Compound  Space group  Case  Theory  Remark  Result
HfGa2Ba3O8 (01-13)  P-3m1, #164  from the bulk band edges  ML-DFT (r2SCAN)  -  ionization potential 5.23 eV
AgNiCoO4  Pbcm  -  ML-r2SCAN+U  -  hole mass 2.47 m_e
AlZnGeN3  R-3m, #166  -  ML-r2SCANh  without LO-TO splitting  highest zone-center phonon 801 cm-1
PdCa4Ge3  Pmm2, #25  -  ML-DFT (r2SCAN)  -  plasma frequency 2.91 eV
TiIr3–AlGaSb2(001) interface  -  -  ML-r2SCAN with HSE06 band edges  this method failed a lab check  electron barrier 0.58 eV
glassy germanium-silicon-tellurium-selenium (11 at.% Ge, 6 at.% Si, 53 at.% Te and 30 at.% Se)  -  -  ML-r2SCAN with HSE06's shift  a learned potential made the glass; this method failed a lab check  estimated Tauc gap 0.84 eV
Pd4Te4O (001)  I4/m, #87  -  ML-DFT (r2SCAN)  -  work function 4.88 eV
AlGaAs (62.5% Al)–HgZnSe (37.5% Hg) heterointerface, pseudomorphic on InP(001)  -  -  ML-HSE06+SOC  this method failed a lab check  hole barrier from the first layer into the second 0.38 eV
Rb2MgCdF6  Fm-3m  (111) surface, from the bulk band edges  ML-DFT (r2SCAN)  -  ionization potential 6.67 eV
Al6Cu6Zn (103)  Immm, #71  -  ML-DFT (r2SCAN)  -  surface energy 1.30 J/m2
HgMg2Se3 (010)  Cc, #9  -  ML-DFT (r2SCAN)  -  ionization potential 6.30 eV
LaBiTeSe2  P4/nmm  (001) surface  ML-r2SCAN+rVV10  -  surface energy 0.24 J/m2
alpha-Ni2ThP2 (201)  -  -  ML-DFT (r2SCAN)  -  adsorption energy of OH by r2SCAN -1.87 eV
KNbO3/Y0.5Bi0.5ScO3 on YScO3(001)  -  -  an ML model of a dielectric-dependent hybrid+SOC  this method failed a lab check  hole barrier from the first layer into the second -0.88 eV
cubic SrZrO3(110) with a TmTl(110) overlayer, lattice match 2  -  -  ML-r2SCAN+rVV10 with HSE06 band edges  this method failed a lab check; 4f levels left out  electron barrier 0.34 eV
AlCdSbS  R3m, #160  Vac_S, defect formation energy minimized over growth conditions  ML-r2SCAN+rVV10 with HSE06 band edges  further charges may be stable  formation energy with Fermi level in mid gap 1.56 eV